Task: estimate the ML-r2SCAN with HSE06 band edges result for an Ag atom occupying a Zn lattice site in orthorhombic Zn2BaSi2O7 [Cmcm] (growth conditions most conducive to defect formation) (remark: further charges may be stable).
Answer: midgap formation energy 1.4 eV

Q: What does an ML model of the study of a defect (r2SCAN, against HSE06's band edges) give for a Li interstitial in tetragonal HfSrO3 [I4/mcm] (remark: further charges may be stable)?
A: The E_form (mid-gap Fermi level, growth conditions favoring the defect) is -0.1 eV.

Q: What does ML-r2SCAN with HSE06 band edges give for K on Ba's site in BaSi(PO4)2 [C2/m] (in the growth that favours it most) (remark: further charges may be stable)?
A: The midgap formation energy is -1.2 eV.

Q: What does ML-r2SCAN with HSE06 band edges give for a Si atom occupying a N lattice site in rhombohedral SrCN2 [R-3m] (growth conditions most conducive to defect formation) (remark: further charges may be stable)?
A: The midgap formation energy is 5.0 eV.

Task: estimate the ML-r2SCAN with HSE06 band edges result for a Mo atom occupying an As lattice site in tetragonal LaAsO4 [I41/amd] (growth conditions most conducive to defect formation) (remark: further charges may be stable).
Answer: midgap formation energy -0.3 eV

Task: estimate the ML-r2SCAN with HSE06 band edges result for a Cl atom occupying a S lattice site in monoclinic Y2OS2 [P21/c] (growth conditions most conducive to defect formation) (remark: further charges may be stable).
Answer: midgap formation energy -0.5 eV

Q: What does ML-r2SCAN with HSE06 band edges give for the Er vacancy in monoclinic MoEr2O6 [C2/c] (growth conditions most conducive to defect formation) (remark: further charges may be stable)?
A: The midgap formation energy is 3.8 eV.

Task: estimate the ML-r2SCAN with HSE06 band edges result for interstitial H in H2Mo2O7 [P-1] (in the growth that favours it most) (remark: further charges may be stable).
Answer: midgap formation energy -0.3 eV

Task: estimate the ML model of the study of a defect (r2SCAN, against HSE06's band edges, with one trapped carrier's self-interaction removed) result for interstitial K in HfSi3O8 [P-1] (remark: further charges may be stable).
Answer: E_form (mid-gap Fermi level, growth conditions favoring the defect) 0.9 eV

Task: estimate the ML-r2SCAN with HSE06 band edges result for Er on Al's site in InAlP2 [I-42d] (in the growth that favours it most) (remark: further charges may be stable).
Answer: midgap formation energy 1.8 eV

Q: What does ML-r2SCAN+rVV10 with HSE06 band edges give for Sb on Bi's site in Ba2BiInS5 [Cmc21] (in the growth that favours it most) (remark: further charges may be stable)?
A: The midgap formation energy is 0.1 eV.

Q: What does ML-r2SCAN with HSE06 band edges give for La on Ca's site in Ca3WC4 [Pmn21] (in the growth that favours it most) (remark: further charges may be stable)?
A: The midgap formation energy is 0.1 eV.

Task: estimate the ML-r2SCAN+rVV10 with HSE06 band edges result for a F atom occupying a S lattice site in orthorhombic GeAsS [Pnna] (growth conditions most conducive to defect formation) (remark: further charges may be stable).
Answer: midgap formation energy 1.3 eV

Q: What does ML-r2SCAN+rVV10 with HSE06 band edges give for a Se-on-O antisite in monoclinic Zr2SeO3 [C2/m] (growth conditions most conducive to defect formation) (remark: further charges may be stable)?
A: The midgap formation energy is 1.9 eV.

Q: What does ML-r2SCAN with HSE06 band edges give for a K atom occupying a Ba lattice site in rhombohedral SnBaF6 [R-3] (growth conditions most conducive to defect formation) (remark: further charges may be stable)?
A: The midgap formation energy is -0.7 eV.

Task: estimate the ML model of the study of a defect (r2SCAN+rVV10, against HSE06's band edges) result for a H interstitial in orthorhombic ZnHgSbI [Pmma] (remark: further charges may be stable).
Answer: E_form (mid-gap Fermi level, growth conditions favoring the defect) 1.4 eV